Calculated results with some random noise added

[approximate r²SCAN] bixbyite yttrium sesquioxide, Co_i diffusion, 1+ charge state, unpaired electrons: 2: migration barrier (in all three dimensions) = 1.41 eV